ML-r2SCAN+rVV10 predicts that Tl(0001)/SnO2(110) (rutile type) (remark: this method failed a lab check) has a work of separation of 1.12 J/m².

ML-r2SCAN+rVV10 gives Os(0001)/MgTiO3(10−14) (ilmenite type) (remark: this method failed a lab check) a work of separation of 1.37 J/m².

ML-r2SCAN+rVV10 gives Sn(100)/YTaO4(−111) (M′-fergusonite type) (remark: this method failed a lab check) a work of separation of 0.44 J/m².

ML-r2SCAN+rVV10 gives TiN(001)/PtCoO2(01−12) (delafossite type) (remark: this method failed a lab check) a work of separation of 2.16 J/m².